Surrogate-model predictions

crystal  symmetry  system  method  remark  result
3C-carborundum  -  $\mathrm{La_{Si}}$–$\mathrm{Li_{i}}$ center  ML-estimated hybrid DFT (HSE06)  -  complex binding energy for neutral pair from neutral constituents (positive means attraction) 2.32 eV
zinc telluride  No. 216  interstitial phosphorus diffusion, zinc-blende, 1+ charge state  estimated DFT (r2SCAN)  -  migration barrier 0.52 eV
c-indium sesquioxide  -  $\mathrm{Ag_{In}}$–$\mathrm{Mo_{In}}$ center  ML-estimated hybrid DFT (HSE06)  shallow levels aren't counted  (1+/2+) defect level above the top of the valence band 0.46 eV
zinc-blende ZnSe  F-43m  Mo on Zn's site next to interstitial C  estimated hybrid DFT (HSE06)  -  complex binding energy for $\mathrm{Mo_{Zn}}^{1+}$ + $\mathrm{C_{i}}^{1+}$ -> ($\mathrm{Mo_{Zn}}$–$\mathrm{C_{i}}$)$^{2+}$ (positive means attraction) 0.59 eV
beta-Si3N4  P63/m  Mg on Si's site next to Zr on Si's site  estimated hybrid DFT (HSE06)  shallow levels aren't counted  (0/1+) defect level below the bottom of the conduction band 5.62 eV
La2O3  P-3m1  P migration by the interstitial mechanism, hexagonal, charge +1  surrogate DFT (r2SCAN)  -  migration barrier 1.23 eV
cubic indium(III) phosphide  No. 216  $\mathrm{As_{In}}$–$\mathrm{Si_{In}}$ center  ML-predicted hybrid DFT (HSE06)  -  complex binding energy for Fermi energy at the conduction band edge (positive means attraction) 0.19 eV
baddeleyite (zirconium oxide)  -  hydrogen at an interstitial site neighboring vanadium at an interstitial site  estimated hybrid DFT (HSE06)  -  complex binding energy for $\mathrm{H_{i}}^{1+}$ + $\mathrm{vanadium_{i}}^{1+}$ -> ($\mathrm{H_{i}}$–$\mathrm{vanadium_{i}}$)$^{2+}$ (positive means attraction) 0.08 eV
2H-WS2  P63/mmc  Nb on W's site next to Ta on W's site  surrogate hybrid DFT (HSE06)  -  complex binding energy for Fermi energy at the valence band edge (positive means attraction) -0.29 eV
CdTe  F-43m  Hf migration by the vacancy mechanism, zinc-blende, on Cd's site, paired with a vacancy of Cd, charge 0  ML-estimated DFT (r2SCAN)  -  migration barrier 1.6 eV
α-Al2O3  R-3c  B on Al's site next to interstitial Li  estimated hybrid DFT (HSE06)  -  complex binding energy for $\mathrm{B_{Al}}^{1+}$ + $\mathrm{Li_{i}}^{1+}$ -> ($\mathrm{B_{Al}}$–$\mathrm{Li_{i}}$)$^{2+}$ (positive means attraction) 0.24 eV
wurtzite gallium(III) nitride  -  $\mathrm{Mn_{Ga}}$–$\mathrm{Na_{Ga}}$ center  ML-estimated hybrid DFT (HSE06)  -  complex binding energy for $\mathrm{Mn_{Ga}}^{1+}$ + $\mathrm{Na_{Ga}}^{1-}$ -> ($\mathrm{Mn_{Ga}}$–$\mathrm{Na_{Ga}}$)$^{0}$ (positive means attraction) 1.56 eV